Ga₃In₉Cr₄Hf₂C₆ (No. 225) | ML-DFT (r2SCAN) | predicted E_gap: 0.00 eV
Hf3Si2 on AlN(000-1) | ML-r2SCAN with HSE06 band edges (remark: this method failed a lab check) | electron injection barrier: 2.38 eV
Mg₄RhSm₂Ge₂ (No. 139), (0 0 1) face | ML-DFT (r2SCAN) | OH adsorption energy (r2SCAN): -1.74 eV
amorphous Zr₀.₂₅Fe₀.₁₆P₀.₅₉ | ML-DFT (r2SCAN) (remark: a learned potential made the glass) | per-atom formation energy: -0.72 eV/atom
CuZn(110)/fluorite-structured CeO₂(111) | ML-r2SCAN+rVV10 (remark: this method failed a lab check) | work of separation (WoS): 1.11 J/m^2
MgBe7O8 (P3m1) | ML-hybrid DFT (HSE06) | high-frequency dielectric constant: 2.86
GaInNa₂O₄ (No. 164), (112̄0) face, from the bulk band edges | ML-DFT (r2SCAN) | ionisation energy: 5.30 eV
V₂Eu₂SrO₈ (No. 166) | ML-DFT (r2SCAN) | predicted E_gap: 0.00 eV
Zn2TeSe (Cm), Li on Zn's site | ML-DD-RSH-CAM (remark: further charges may be stable) | acceptor level (−1/0) above E_v: 0.04 eV
dicalcium silicate (No. 62) | ML-DFT (r2SCAN) | static relative permittivity: 7.5
amorphous aluminum silicon yttrium oxynitride (Si/(Al+Si+Y) = 0.36, Y/(Al+Si+Y) = 0.15, N/(N+O) = 0.05) | ML-DFT (r2SCAN) (remark: a learned potential made the glass) | ΔE_form: -3.04 eV/atom
RuCa₂Si₂ (No. 12) | ML-DFT (PBEsol) | resistivity ρ at 300 K: 64 μΩ cm
CaZnAs (P63/mmc), In on Ca's site, in the growth that favours it most | ML-r2SCAN with HSE06 band edges (remark: further charges may be stable) | E_form (E_F at midgap): 1.00 eV
Ni₀.₈₂Mo₀.₁₈ glass | ML-DFT (r2SCAN) (remark: a learned potential made the glass) | per-atom formation energy: 0.12 eV/atom
AlCaSiO₅ (No. 15) | ML-r2SCAN+U | electron effective mass: 4.5 m0
Y₆GeSe₃S₂ (No. 12) | ML-DFT (r2SCAN) | E_f: -2.03 eV/atom